Estimates, from a fitted model

Each compound, then its ML-estimated Debye characteristic temperature [K]
Bi2 O4 Sr1, 201
O20 Os2 Y1, 213
Gd3 In1, 184
Ge1 O1 Y1, 356
B1 N1 Pt1 Sc1, 410
DyPd2Ga, 227
C1 Ta1 Ti1, 390
Cu1 Na1 O4 V1, 429
Cu2 Ga2 Nb1, 345
Gd2Mg, 196
C1 Lu2 O6, 362
Se0.8Te0.2, 157
BaCu2As1.83Sb0.17, 235
Na1 Ni1 P1, 346
Lu4 O14 Ta3, 385
Be5 Gd1 Hf1 In1 Ni1, 397
Mo4 Si2 Te8, 188
Co2 Pb1 Y1 (Fm-3m), 276
O6 Ru1 Ti2 Tl1, 364
MgOs3Ge2, 302
V0.2Ta0.8, 254
ScPd5P, 325
GdNi0.84Sn0.04Bi2, 179
Ho1 Pb1 Pd1 (Pnma), 200